Learned estimates of DFT results for possibly hypothetical materials:

According to ML-DFT-r2SCAN, Y$_5$O$_2$Re$_2$ in #64 has an opaque-surface solar absorptance α$_{sol}$ of 50.9 %. At the ML-DFT-r2SCAN level, AuAgPd in #65 shows an opaque-surface solar absorptance α$_{sol}$ of 33.9 %. At the ML-DFT-r2SCAN level, Au$_{13}$Ga$_5$In$_{15}$Y$_2$ in #123 shows an opaque-surface solar absorptance α$_{sol}$ of 25.4 %. At the ML-DFT-r2SCAN level, Zr$_6$Sc$_3$Nb$_2$Si$_5$Mo$_4$ in #5 shows an opaque-surface solar absorptance α$_{sol}$ of 42.5 %.